Sr in Ag at 850 K by ML-DFT (r2SCAN) → ΔG<sub>seg</sub> at grain boundaries -0.84 eV
GaAgTeSe (Cc), chromium-on-gallium substitution by ML-hybrid DFT (HSE06) (remark: further charges may be stable) → (0/+1) defect level above the top of the valence band 0.01 eV
Al<sub>12</sub>C<sub>5</sub>S<sub>8</sub> (I-4), (100) face by ML-r²SCAN+rVV10 → E<sub>vac</sub> − E<sub>VBM</sub> 5.24 eV
trigonal BaMg<sub>2</sub>Bi<sub>2</sub>(10-11) with a cubic PbS(110) overlayer by ML-r²SCAN+rVV10 with HSE06 band edges → band offset VBM(film) − VBM(substrate) -1.02 eV
Pt(111)/single-layer arsenene contact by ML-r²SCAN+rVV10 → unrelaxed work of adhesion 1.91 J/m^2
Al(001) on Ta-ended Ta2B(001) (CuAl2 structure) by ML-r²SCAN+rVV10 (remark: this method failed a lab check) → W<sub>sep</sub> 4.00 J/m^2
Sn<sub>6</sub>N<sub>4</sub> (P2<sub>1</sub>/c), (001) face by ML-r²SCAN+rVV10 → surface energy 0.41 J/m^2
InAs0.625P0.375/InAs on InP(001) by ML-HSE06 + SOC (remark: this method failed a lab check) → band offset VBM(first layer) − VBM(second layer) -0.20 eV